Surrogate-model predictions

wurtzite GaN, interstitially diffusing B [-1]; surrogate r2SCAN; hopping barrier for long-range diffusion: 1.77 eV
polar orthorhombic HfO2, -1 state of I on interstitial sites; estimated HSE06; kinetic barrier to long-range diffusion: 1.13 eV
ZrSiO4 (I41/amd), As migration by the interstitial mechanism, zircon-type, charge +3; ML-predicted r2SCAN; rate-limiting migration barrier: 1.29 eV
ZnS, vacancy-assisted Se on S sites (with V_S) carrying total charge +2, zinc-blende; ML-predicted HSE06; kinetic barrier to long-range diffusion: 1.8 eV
garnet Y3Al5O12, interstitial Sn atoms in charge state 0; ML-HSE06; activation energy for migration: 0.65 eV
SnO (P4/nmm), interstitially diffusing Hf, q = +1, tetragonal; surrogate r2SCAN; energy barrier for diffusion (excluding formation): 1.31 eV
BN, mobile interstitial Pt carrying total charge +2, hexagonal; estimated r2SCAN; hopping barrier for long-range diffusion: 0.5 eV
ZnTe, W substituting Zn and migrating via a Zn vacancy [-1], zinc-blende; ML-HSE06; migration barrier: 1.76 eV